Estimates from a network trained on simulations for real and hypothetical materials:

[ML-r2SCAN+rVV10] orthorhombic aluminum titanate (010)/cubic barium stannate (100) (remark: this method failed a lab check): interfacial work of separation = 1.37 J/m2
[ML-r2SCAN+rVV10] tetragonal Ti5Se4 (110)/monoclinic Ba3As14 (010) (remark: this method failed a lab check): interfacial work of separation = 0.59 J/m2
[ML-r2SCAN+rVV10] monoclinic cobalt monogermanide (100)/cubic germanium (111) (remark: this method failed a lab check): interfacial work of separation = 2.33 J/m2
[ML-r2SCAN+rVV10] Cmce P(010) on P4/nmm SrTiN2(001), fit 2 (remark: this method failed a lab check): interfacial work of separation = 0.56 J/m2
[ML-r2SCAN+rVV10] I4/mmm MoSi2(101) on P21/c Pd7Se2(001) (remark: this method failed a lab check): interfacial work of separation = 3.24 J/m2
[ML-r2SCAN+rVV10] Cmcm KCuO2(010) on Fm-3m CaS(100) (remark: this method failed a lab check): interfacial work of separation = 0.22 J/m2
[ML-r2SCAN+rVV10] monoclinic alumina (100)/tetragonal Cu2CdSiTe4 (001) (remark: this method failed a lab check): interfacial work of separation = 0.38 J/m2
[ML-r2SCAN+rVV10] tetragonal TaRu (110)/monoclinic gallium oxide (100) (remark: this method failed a lab check): interfacial work of separation = 2.10 J/m2
[ML-r2SCAN+rVV10] body-centered cubic lithium (110)/tetragonal molybdenum disilicide (101) (remark: this method failed a lab check): interfacial work of separation = 2.34 J/m2
[ML-r2SCAN+rVV10] tetragonal pentaniobium trisilicide (110)/hexagonal niobium disilicide (0001), fit 2 (remark: this method failed a lab check): interfacial work of separation = 4.62 J/m2
[ML-r2SCAN+rVV10] Fm-3m Pt(110) on R-3m Ba3P2O8(0001) (remark: this method failed a lab check): interfacial work of separation = 0.87 J/m2
[ML-r2SCAN+rVV10] CaF2-type nickel disilicide (110)/tetragonal tin dioxide (100) (remark: this method failed a lab check): interfacial work of separation = 1.72 J/m2
[ML-r2SCAN+rVV10] monoclinic titanium trisulfide (001)/rhombohedral cuprous ferrite (01-12) (remark: this method failed a lab check): interfacial work of separation = 0.46 J/m2
[ML-r2SCAN+rVV10] hexagonal hafnium (0001)/cubic MgAu (110) (remark: this method failed a lab check): interfacial work of separation = 2.93 J/m2
[ML-r2SCAN+rVV10] rutile-type iridium oxide (100)/orthorhombic molybdenum digermanide (001) (remark: this method failed a lab check): interfacial work of separation = 3.46 J/m2
[ML-r2SCAN+rVV10] β-Co (110)/tetragonal barium peroxide (110), fit 2 (remark: this method failed a lab check): interfacial work of separation = 2.05 J/m2
[ML-r2SCAN+rVV10] face-centered cubic thorium (111)/cubic iron monosilicide (100) (remark: this method failed a lab check): interfacial work of separation = 3.69 J/m2
[ML-r2SCAN+rVV10] rhombohedral alumina (01-12)/cubic Ca3BiN (110), fit 2 (remark: this method failed a lab check): interfacial work of separation = 1.15 J/m2
[ML-r2SCAN+rVV10] cubic scandium antimonide (100)/zircon-type zirconium silicate (110) (remark: this method failed a lab check): interfacial work of separation = 0.66 J/m2
[ML-r2SCAN+rVV10] trigonal lanthanum oxide (0001)/titanium disilicide (111) [Fddd] (remark: this method failed a lab check): interfacial work of separation = 1.13 J/m2
[ML-r2SCAN+rVV10] tetragonal PdHg (110)/orthorhombic platinum silicide (101) (remark: this method failed a lab check): interfacial work of separation = 2.38 J/m2
[ML-r2SCAN+rVV10] cubic calcium sulfide (100)/B2 thallium chloride (110), fit 3 (remark: this method failed a lab check): interfacial work of separation = 0.54 J/m2
[ML-r2SCAN+rVV10] trigonal platinum disulfide (0001)/trigonal lanthanum oxyselenide (0001) (remark: this method failed a lab check): interfacial work of separation = 0.43 J/m2
[ML-r2SCAN+rVV10] P21/c SrNb2O6(101) on P63mc InN(10-10) (remark: this method failed a lab check): interfacial work of separation = 1.22 J/m2
[ML-r2SCAN+rVV10] tetragonal silver gallium sulfide (101)/tetragonal copper zinc germanium selenide (001) (remark: this method failed a lab check): interfacial work of separation = 0.53 J/m2
[ML-r2SCAN+rVV10] tetragonal Nb4O5 (201)/β-SiB3 (110), fit 2 (remark: this method failed a lab check): interfacial work of separation = 2.53 J/m2
[ML-r2SCAN+rVV10] tetragonal TaMoN (001)/B3 aluminum antimonide (100) (remark: this method failed a lab check): interfacial work of separation = 1.28 J/m2
[ML-r2SCAN+rVV10] Cmcm TlI(001) on F-43m AlAs(110) (remark: this method failed a lab check): interfacial work of separation = 0.53 J/m2
[ML-r2SCAN+rVV10] Pm-3m YbHg(110) on 4H SiC(11-20) (remark: this method failed a lab check): interfacial work of separation = 2.29 J/m2
[ML-r2SCAN+rVV10] cubic cobalt monosilicide (100)/hexagonal InGaO3 (11-20) (remark: this method failed a lab check): interfacial work of separation = 1.86 J/m2
[ML-r2SCAN+rVV10] I41md NbP(001) on R-3m B6As(10-11) (remark: this method failed a lab check): interfacial work of separation = 4.03 J/m2
[ML-r2SCAN+rVV10] cubic lanthanum antimonide (100)/tetragonal Hf3Ge2 (100) (remark: this method failed a lab check): interfacial work of separation = 1.75 J/m2